Estimates, from a fitted model

# ML-estimated in-plane lattice constant [Å]
K3Al14Te20 (Pm-3m, cubic) = 8.39
Zr0.3Ta0.7C0.93 (Fm-3m, cubic) = 4.489
YbZnNi (P-62m, hexagonal) = 6.74
Mo2S3O12 (R-3, rhombohedral) = 8.39
Sr2AlTe4Au (P4/mmm, tetragonal) = 7.65
ZrAs1.316Sb0.084Se0.5 (P4/nmm, tetragonal) = 3.939
Mn3Pd3O (Fd-3m, cubic) = 7.83
K2ScTi4O10F (I4/m) = 9.75